Properties predicted by machine learning for materials that may not exist (not calculations).

Calculations on ThNCl (space group P4/nmm) with ML-HSE06 hybrid DFT yield a high-frequency relative permittivity of 5.28.
With ML-r2SCAN meta-GGA, we obtain for La2 Mg1 O10 Ti3 (space group I-4m2) a high-frequency relative permittivity of 4.96.